Estimates, from a fitted model

Columns: ML-estimated bulk modulus [GPa]; ML-estimated formation enthalpy [eV atom⁻¹]
AlMo4Se8 [F-43m] 87 -0.78
Ru-Ni compound RuNi2 240 0.05
Hf0.05Cs0.95O2 (hafnium cesium oxide) 18.8 -1.13
BBaNdNiO5 [No. 100] 116 -2.83
LaTi4B12 (lanthanum titanium boride) 212 -0.85
C2Cs2Te 17.7 -0.30
Cd2In10Te17 27.3 -0.43
NiAl2S4 (nickel aluminum sulfide) 52 -1.13